Properties predicted by machine learning for possibly hypothetical materials:

With ML-DFT-r2SCAN, we obtain for Ti2TlHg3O6 (space group P4) a predicted E_gap of 0.07 eV.
With ML-r²SCAN+rVV10, we obtain for CsGeRbTe3 (space group Pmmn) a predicted E_gap of 0.82 eV.